Compound	Space group	Case	Functional	Result
barium yttrium silver selenide (BaYAgSe3)	P-1, No. 2	-	ML-DFT (r2SCAN)	hole mass 0.7 m_e
bismuth indium sulfide (BiInS2)	P21/m, No. 11	Bi/In site exchange, charge: 0	ML-DFT (r2SCAN)	energy to exchange two nearby atoms 0.5 eV
Si4H6O2N2	P21/c	-	ML-r2SCAN+rVV10	hole mass 3 m_e
Zr8AlZn8Pb7Bi	R3m	-	ML-DFT (r2SCAN)	bulk modulus 88 GPa